Surrogate-model predictions

SiO₂(101) (P4₁2₁2) covered by hexagonal BaAgP(10-10) by ML-r2SCAN+rVV10 (remark: this method failed a lab check) => work of interfacial separation 1.79 J/m²
CaAu₈ (I4/mmm), (321) surface by ML-DFT-r2SCAN => E_vac − E_F 4.46 eV
IrNi on an amorphous ZrO₂ substrate by ML-DFT-r2SCAN (remark: a learned potential made the glass; this method failed a lab check) => eWF 4.63 eV
cubic InSb(110) on top of cubic ScNiSb(110), fit 3 by ML-r2SCAN+rVV10 with HSE06 band edges => barrier height for holes going from the film to the substrate -0.54 eV
HfS₂ (Fm-3m), sulfur self-interstitial (Sᵢ), in the growth that favours it most by ML-r2SCAN with HSE06 band edges (remark: further charges may be stable) => ΔH_f (E_F = E_VBM + E_g/2) 1.43 eV
Zr2TiTe6 (C2/m) by ML-DFT-HSE06 => predicted band gap 0.00 eV
LaScN2 (P3121) by ML-DFT-HSE06 => static k value 23.3
Sc₃O₅ (P2₁/c) by ML-DFT-r2SCAN => static k value 21.2
NaRaH3 (Pm-3m) by ML-DFT-r2SCAN => predicted band gap 2.96 eV
Si₀.₄₁Y₀.₃₄W₀.₂₅O₁.₅₁₃N₀.₃₇₈ glass by ML-DFT-r2SCAN (remark: a learned potential made the glass) => DC dielectric constant 11.8
Ti₄WC₄ (I4/m), (110) surface by ML-r2SCAN+D4 => E_vac − E_F 3.28 eV
LaZrAu₂Ga₂ (P-6m2) by ML-DFT-r2SCAN => shear modulus G 50 GPa
InₓAl₁₋ₓAs (x = 0.1875)/GaAs heterojunction, strained to GaAs (110) by ML-HSE06 + SOC (remark: this method failed a lab check) => barrier height for holes going from the first layer to the second layer -0.36 eV
Sb₃₃S₄₆Se₂₁ glass by ML-r2SCAN+rVV10 (remark: a learned potential made the glass) => tensile modulus 20.0 GPa
Ca₈Zn₂₁GeSe₂S₂₈ (P2/c), (11-1) surface by ML-r2SCAN+rVV10 => ionization potential (IP) 5.18 eV
Sb₁₇In₁₄Te₃₇S₃₂ glass by ML-r2SCAN with HSE06's shift (remark: a learned potential made the glass; this method failed a lab check) => predicted optical band gap (Tauc) 0.85 eV
K₂PdCl₄ (P4/ncc), (100) surface, from the bulk band edges by ML-DFT-HSE06 => ionization potential (IP) 5.95 eV
50SiO₂–50WO₃ glass (mol%) by ML-r2SCAN+rVV10 (remark: a learned potential made the glass) => mass density ρ_m 4.04 g/cc
Sr₂Pd₃AgAs₄ (Pm) by ML-DFT-r2SCAN => Drude plasma energy ħΩ_p 3.58 eV
Nd₃Co₃Ga (Cmcm) by ML-DFT-r2SCAN => Drude plasma energy ħΩ_p 2.12 eV
amorphous SiO₂–HfO₂ dielectric stack incorporating a layer of Ho–Ge–O with cation fractions of 75% Ho and 25% Ge by ML-DFT-r2SCAN (remark: a learned potential made the glass; this method failed a lab check; the HfO2 is largely crystalline) => ΔV_th -0.285 V
Mo₅Te₈ (R3m) by ML-r2SCAN+rVV10 => predicted band gap 0.05 eV
Mo(110)/BeAl₂O₄(100) interface by ML-r2SCAN+rVV10 with HSE06 band edges => Schottky barrier to the conduction band 4.62 eV
Sn₁₀H₂₂FeN₄Al₁₆P₄ (P-1) by ML-DFT-HSE06 => predicted band gap 1.16 eV